Q: What does ML-r²SCAN+rVV10 give for amorphous ZrTiBiOx (Zr:Ti:Bi = 48:41:11) (remark: a learned potential made the glass)?
A: The density (d) is 5.35 g/cm³.

Q: What does ML-HSE06 with spin-orbit coupling where it matters, over all directions give for monoclinic Nb2SiO5 (C2/m, monoclinic)?
A: The effective mass of electrons is 1.51 m₀.

Task: estimate the ML-HSE06 result for rhombohedral ScMnMgO4 (R-3m, rhombohedral).
Answer: estimated band gap E_g 2.70 eV

Q: What does ML-DD-RSH-CAM give for Er on K's site in K2AuP (Cmcm) (remark: further charges may be stable; 4f levels left out)?
A: The (1+/0) CTL above the VBM is 1.65 eV.

Q: What does ML-r2SCAN give for rhombohedral SnGaPd4Mn2(10-14) surface (R-3m, rhombohedral)?
A: The surface energy σ is 1.32 J m-2.

Task: estimate the ML-r²SCAN+rVV10 result for the interface between Au(111) and Si-terminated Mo3Si(110) (remark: this method failed a lab check).
Answer: W_sep 2.57 J m-2

Q: What does ML-HSE06 give for trigonal Sr2GeTa2WO12 (P3, trigonal)?
A: The total (electronic + ionic) dielectric constant is 15.7.

Q: What does ML-r2SCAN give for monoclinic Mg3CaGe4O12 (C2, monoclinic)?
A: The enthalpy of formation is -2.39 eV per atom.